Learned estimates of DFT results for known or invented materials (not simulated directly)

When amorphous As36Sn15Ge8Te41 is calculated with ML-r2SCAN with HSE06's shift (remark: a learned potential made the glass; this method failed a lab check), the estimated Tauc gap energy E$_T$ is 0.44 eV.

When Zn$_3$Sn$_2$O$_7$ (space group Cmc2$_1$) is calculated with ML-r2SCANh, the high-frequency relative permittivity is 4.10.